Estimates, from a fitted model

Columns: ML-estimated volume per atom [Å³]; ML-estimated enthalpy of formation [eV per atom]; ML-estimated room-temperature thermal conductivity [W/(m K)]; ML-estimated highest zone-centre phonon frequency [cm⁻¹]
AlC1.75O0.25H6SeCl3 15.9 -0.67 1.17 2989
LiMn3H6S8O24 12.4 -1.49 1.82 1949
BaCsP 38 -0.87 0.76 225
CsCaSiO3F (#189) 16.1 -3.26 1.43 1004
K2NaSb5H10O19 11.2 -1.49 1.49 2269
Cc Te3W2Se4Br8O2 29 -0.58 0.59 720
Tm2Ag2B2WO10 11.9 -2.52 1.22 1337
Na0.6Ag1.4C3O2 13.9 -0.39 1.45 2008